Machine-learning estimates, not calculations

crystal  theory  remark  result
HfGeTe₄(010) on top of LuNbO₄(010)  ML-estimated r2SCAN+rVV10  -  work of separation per unit area 0.21 J/m2
TiGa₃(112) on top of Ba₃SiO₅(001)  ML-estimated r2SCAN+rVV10  this method failed a lab check: work of separation  work of separation per unit area 1.39 J/m2
Cu(110) on top of TlF₃(101)  ML-estimated r2SCAN+rVV10  this method failed a lab check: work of separation  work of separation per unit area 3.19 J/m2
Pd(001) on top of YSi(010)  ML-estimated r2SCAN+rVV10  this method has passed no lab check, and failed one on pairs that react  interface separation energy 3.74 J/m2
Ta(110) on top of Nb-ended Nb₂AlC(0001)  ML-estimated r2SCAN+rVV10  this method has passed no lab check, and failed one on pairs that react  interface separation energy 5.45 J/m2
Pm-3m PrB6(111) on P-62m Pt2Ge(11-21)  ML-estimated r2SCAN+rVV10  -  work of separation per unit area 2.24 J/m2
Ba₃V₂O₈(011̄2) on top of TlBr(110)  ML-estimated r2SCAN+rVV10  -  work of separation per unit area 0.75 J/m2
Fm-3m ThP(100) on I4/mcm W2B(211)  ML-estimated r2SCAN+rVV10  -  work of separation per unit area 3.07 J/m2
I4/mcm Ta2B(101) on I4/mmm Sr2ZnN2(001)  ML-estimated r2SCAN+rVV10  this method failed a lab check: work of separation  work of separation per unit area 2.78 J/m2
Au(001) on top of TiSi(210)  ML-estimated r2SCAN+rVV10  this method has passed no lab check, and failed one on pairs that react  interface separation energy 2.48 J/m2
WTe₂(001) on top of RbHoS₂(0001)  ML-estimated r2SCAN+rVV10  this method failed a lab check: work of separation  work of separation per unit area 0.22 J/m2
Pd(110) on top of K₂PdCl₄(100)  ML-estimated r2SCAN+rVV10  this method failed a lab check: work of separation  work of separation per unit area 0.8 J/m2
La(001) on ScN(001) (rock salt structure)  ML-estimated r2SCAN+rVV10  this method failed its lab check  interface separation energy 1.26 J/m2
AuSn(101̄1) on top of LaMg₂(100)  ML-estimated r2SCAN+rVV10  -  work of separation per unit area 2.68 J/m2
Sb₂TeSe₂(0001) on top of WS₂(0001)  ML-estimated r2SCAN+rVV10  -  work of separation per unit area 0.28 J/m2
PtSn(101̄0) on top of CoSi₂(111)  ML-estimated r2SCAN+rVV10  -  work of separation per unit area 1.87 J/m2